Machine-learning estimates, not calculations

When interstitial molybdenum diffusion in zinc-blende ZnS (#216) (+3 charge state) is calculated with estimated HSE06, the migration barrier is 1.46 eV.
We ran surrogate r²SCAN on Nb migration by the vacancy mechanism in SiC (F-43m) (3C, on Si's site, paired with a vacancy of Si, charge +1) and found that its migration barrier is 4.98 eV.
When interstitial strontium diffusion in monoclinic ZrO₂ (#14) (+2 charge state) is calculated with estimated r²SCAN, the migration barrier is 2.27 eV.
We ran ML-r²SCAN on interstitial zirconium diffusion in corundum Al₂O₃ (#167) (neutral) and found that its migration barrier is 2.18 eV.
When interstitial aluminum diffusion in cuprite Cu₂O (#224) (+3 charge state) is calculated with estimated r²SCAN, the migration barrier is 0.73 eV.
We ran ML-predicted r²SCAN on interstitial manganese diffusion in rutile GeO₂ (#136) (+2 charge state) and found that its migration barrier is 0.77 eV.
We ran estimated r²SCAN on Ti migration by the interstitial mechanism in In2O3 (Ia-3) (bixbyite, charge +3) and found that its migration barrier is 1.48 eV.
When interstitial iron diffusion in tetragonal SnO (#129) (+3 charge state) is calculated with ML-predicted HSE06, the migration barrier is 0.78 eV.
When Nb migration by the interstitial mechanism in Si2N2O (Cmc21) (orthorhombic, charge +3) is calculated with ML-predicted r²SCAN, the migration barrier is 1.16 eV.
We ran ML-predicted r²SCAN on interstitial palladium diffusion in diamond-cubic Ge (#227) (+2 charge state) and found that its migration barrier is 0.46 eV.
We ran estimated r²SCAN on diffusion of the Na_{B}-Vac_{B} complex in zinc-blende BAs (#216) (-1 charge state) and found that its migration barrier is 3.67 eV.
When S migration by the interstitial mechanism in YF3 (Pnma) (orthorhombic, charge 0) is calculated with ML-HSE06, the migration barrier is 0.64 eV.
We ran ML-estimated r²SCAN on interstitial tellurium diffusion in bixbyite Sc₂O₃ (#206) (neutral) and found that its migration barrier is 1.37 eV.
When P migration by the vacancy mechanism in CoSi2 (Fm-3m) (fluorite-type, on Co's site, paired with a vacancy of Co) is calculated with ML-estimated r²SCAN, the migration barrier is 3.02 eV.
We ran ML-predicted r²SCAN on diffusion of the Si_{N}-Vac_{N} complex in rock-salt TiN (#225) and found that its migration barrier is 4 eV.
When interstitial chromium diffusion in ordered zinc-blende Si₀.₅Ge₀.₅ (#216) (+3 charge state) is calculated with estimated r²SCAN, the migration barrier is 1.17 eV.
We ran ML-predicted r²SCAN on diffusion of the S_{Ni}-Vac_{Ni} complex in fluorite-type NiSi₂ (#225) and found that its migration barrier is 2.66 eV.
We ran surrogate r²SCAN on interstitial tantalum diffusion in rutile TiO₂ (#136) (+3 charge state) and found that its migration barrier is 1.74 eV.
When interstitial yttrium diffusion in zinc-blende BN (#216) (+1 charge state) is calculated with ML-predicted r²SCAN, the migration barrier is 2.01 eV.
When diffusion of the Zr_{Zn}-Vac_{Zn} complex in zinc-blende ZnSe (#216) (neutral) is calculated with estimated r²SCAN, the migration barrier is 1.59 eV.
When interstitial arsenic diffusion in rutile SnO₂ (#136) (-1 charge state) is calculated with ML-HSE06, the migration barrier is 0.9 eV.
When interstitial tellurium diffusion in zircon-type ZrSiO₄ (#141) (+2 charge state) is calculated with estimated r²SCAN, the migration barrier is 0.58 eV.
We ran ML-estimated HSE06 on Cr migration by the interstitial mechanism in HfZrO4 (Pc) (ordered ferroelectric, charge +4) and found that its migration barrier is 2.35 eV.
We ran ML-predicted r²SCAN on Lu migration by the interstitial mechanism in HfO2 (P21/c) (monoclinic, charge +3) and found that its migration barrier is 2.25 eV.